compound	space group	functional	hole mass [m_e]
Li₆Fe₂Co₃P₄O₂₁	P1	ML-r2SCAN+U	8
La3AlS6	Cmc21	ML-r2SCAN+rVV10	1.5
PrO(NO₃)	Pcca	ML-r2SCAN meta-GGA	3.1
zinc gallium titanium oxide (ZnGa₂TiO₆)	C2/m	ML-r2SCAN meta-GGA	2.2
Cu(PH₃)₂Cl₂	Cmcm	ML-r2SCAN+rVV10	1.6
NiK₂Cl₂F₂	C2/m	ML-r2SCAN+rVV10	6
KMgTiNiO₅	P1̄	ML-r2SCAN meta-GGA	4
KLi(NH2)2	Pnma	ML-r2SCAN+rVV10	2.8
BeSbH	Pmc21	ML-r2SCAN meta-GGA	0.31
strontium thulium ruthenium oxide (Sr₂TmRuO₆)	Fm3̄m	ML-r2SCAN meta-GGA	2.2
Na₅V₄P₂O₁₄	P1̄	ML-r2SCAN+U	12
ZnSnF6	Fm-3m	ML-r2SCAN meta-GGA	1.7
RbSc3In3(NO2)F20	P-1	ML-r2SCAN meta-GGA	37
Ruddlesden-Popper Ba₃Zr₂S₇	I4/mmm	ML-r2SCAN+rVV10	1.3
zinc monoantimonide	Pbca	ML-r2SCAN+rVV10	0.23
lithium titanium tungsten oxide (Li₂TiWO₆)	R3	ML-r2SCAN+U	3.0